Estimates, from a fitted model

For each compound: ML-estimated volume per atom [Å³]; ML-estimated highest Γ-point phonon frequency [cm⁻¹]; ML-estimated linear thermal expansion coefficient [10⁻⁶ K⁻¹]
Al5C24Mo10 10.36, 1100, 6.3
Rb3P (rubidium phosphide) 40.6, 150, 40
Sc5O3 14.11, 460, 12
Cd12Ge17(Al4O29)2 11.31, 900, 6.3
CuAl0.18Cr0.82O2 10.75, 740, 6.5
K3Gd(SbO4)2 16.37, 770, 18
Ba6Y2Ti4S17 24.4, 430, 17
AsH8IN4 12.12, 3100, 28